Neural-network predictions (not calculations):

At the ML-r²SCAN level, Mo2GeB2 (P4/mbm, No. 127) shows a lowest bare plasma energy over all polarisations of 3.66 eV.

At the ML-r²SCAN level, Ti7GaP5Pt5 (P-4, No. 81) shows a spectral extent of optical hyperbolicity of 0.000 eV.

At the ML-r²SCAN level, Al3Pd2IrHf3 (P-62m, No. 189) shows a saturation magnetic polarisation Js of 0.052 T.

At the ML-r²SCAN level, In6Au2Pd (Immm, No. 71) shows a volume-specific absorption cross-section σ_abs/V of a small sphere in H₂O (400–700 nm) of 12.9 μm²/μm³.

At the ML-r²SCAN level, MoFeNaO5 (C2/c, No. 15) shows a largest atomic magnetic moment of 3.57 μB.

According to ML-r²SCAN, In3Hf2Sc (P4/mmm, No. 123) has a second-order elastic constant C33 of 148 GPa.

At the ML-r²SCAN level, Mn4Mo5O17 (C2/c) shows a B of 111 GPa.

At the ML-r²SCAN level, Ta5HfO5 (C2/m, No. 12) shows a spectral extent of optical hyperbolicity of 0.104 eV.

At the ML-r²SCAN level, NpCoSiSn8Ir4 (P4/mmm, No. 123) shows a ρλ product along the best axis of 26.3 ×10⁻¹⁶ Ω m².

According to ML-r²SCAN, Pd2Zr5Sr (Immm, No. 71) has a second-order elastic constant C33 of 109 GPa.

According to ML-r²SCAN shifted to the HSE06 gap, LiZrNiGa (F-43m) has a predicted optical absorption onset relative to Eg of 0.426 eV.

At the ML-r²SCAN level, YFe2GeP (I4mm) shows a second-order elastic constant C66 of 79.7 GPa.